trigonal BaMg<sub>2</sub>Sb<sub>2</sub>(0001) deposited on cubic BP(110); ML-r²SCAN+rVV10 (remark: this method failed a lab check); W<sub>sep</sub>: 0.82 J/m²
Ba<sub>0.5</sub>Sr<sub>0.5</sub>TiO<sub>3</sub>/PbTiO<sub>3</sub> heterojunction, pseudomorphic on LaScO<sub>3</sub>(001); an ML model of a dielectric-dependent hybrid + SOC (remark: this method failed a lab check); conduction-band offset (PbTiO<sub>3</sub> minus Ba<sub>0.5</sub>Sr<sub>0.5</sub>TiO<sub>3</sub>): -0.06 eV
bismuth ruthenium silicide (Bi<sub>2</sub>Ru<sub>3</sub>Si<sub>5</sub>) in No. 128; ML-r²SCAN; ΔE<sub>f</sub>: -0.27 eV atom⁻¹
zincblende magnesium telluride, Pr<sub>Mg</sub> defect, growth conditions giving the lowest defect formation energy; ML-r²SCAN+rVV10 with HSE06 band edges (remark: further charges may be stable); formation energy ΔE<sub>f</sub> with the Fermi level at the center of the bandgap: 1.04 eV
MgZr2Au2Al2 in C2/m; ML-r²SCAN; ΔE<sub>f</sub>: -0.56 eV atom⁻¹
barium gadolinium oxide (BaGd<sub>2</sub>O<sub>4</sub>) in No. 2; ML-HSE06; ion-clamped dielectric constant: 3.81
hafnium tin oxide (Hf<sub>3</sub>SnO<sub>8</sub>) in No. 1; ML-r²SCAN+rVV10; ΔE<sub>f</sub>: -3.36 eV atom⁻¹
4H-SiC covered by a-Nb<sub>0.7</sub>Ti<sub>0.3</sub>O<sub>2.35</sub>; ML-r²SCAN with hybrid band edges (remark: a learned potential made the glass; this method failed a lab check); conduction band offset (CBO, Nb<sub>0.7</sub>Ti<sub>0.3</sub>O<sub>2.35</sub> minus 4H-SiC): -0.22 eV